# A fitted model's guesses for real and hypothetical materials (not first-principles results)

A (001)-oriented surface of CaTiNiGe$_2$ [I$\bar{4}$m2] was studied in ML-r2SCAN meta-GGA, where its work function equals 2.39 eV.
Within ML-r2SCAN+U, CoPdF$_6$ [R$\bar{3}$] is found to have a hole mass of 7.0 m_e.
Within ML-r2SCAN+rVV10, LaScSe$_3$ [Pnma] (temperature: 300) is found to have a mean lattice thermal conductivity with one isotope of each element at 300 K by the Boltzmann equation in r2SCAN of 1.98 W/(m K).
Within ML-r2SCAN meta-GGA, CrB on InP(110) is found to have an interface energy of 1.92 J/m².
calcium in copper at 500 K was studied in ML-r2SCAN meta-GGA, where its free energy of segregation to grain boundaries equals -1.39 eV.
Within ML-r2SCAN with HSE06 band edges, a Ti$_3$Au contact on diamond (001) (remark: this method failed a lab check) is found to have an electron barrier of 3.80 eV.
Within ML-r2SCAN+rVV10, a (10$\bar{1}$0)-oriented surface of CsC$_7$Bi$_3$ [P$\bar{6}$] is found to have a surface energy of 0.36 J/m².
Within ML-r2SCAN+rVV10, amorphous Ge19Te50Se31 (remark: a learned potential made the glass) is found to have a density of 5.00 g/cm³.
The (001) surface of Zn4BeSi2O8(O2) [P21] (from the bulk band edges) was studied in ML-HSE06 hybrid DFT, where its ionization energy equals 8.16 eV.
Within ML-r2SCAN meta-GGA, SrNi$_2$Zn$_2$Ga$_2$ [R$\bar{3}$m] is found to have a shear modulus of 35.8 GPa.
Within ML-r2SCAN+rVV10, amorphous (SrO)$_{0.537}$(La$_2$O$_3$)$_{0.25}$(SiO$_2$)$_{0.212}$ (remark: a learned potential made the glass) is found to have a formation energy of -3.38 eV/atom.
Within an ML model of the study of a defect (r2SCAN, against HSE06's band edges), the H interstitial in Lu$_2$Ge$_2$O$_7$ [Fd$\bar{3}$m] (remark: further charges may be stable) is found to have a defect's formation energy in mid-gap, under the growth that favours it of 1.10 eV.